| formula | method | remark | valence-band offset (first layer minus the second layer) [eV] |
|---|---|---|---|
| Si1−xGex (x = 0.9375)/CdS on GaAs(001) | ML-HSE06 + SOC | this method failed a lab check | 1.83 |